Surrogate-model predictions for materials that may not exist (not calculations)

When Mg₁₆ZrSn₈Ge₇N₃₂ [I4̄] is calculated with ML-r2SCANh, the total magnetic moment per atom is 0.000 μ_B/atom.